A fitted model's guesses for possibly hypothetical materials (not first-principles results)

| Formula | Symmetry | Theory | Estimated electronic band gap [eV] |
|---|---|---|---|
| monoclinic Cu₁₀In₇ | C2/m, No. 12 | ML-HSE06 | 0.00 |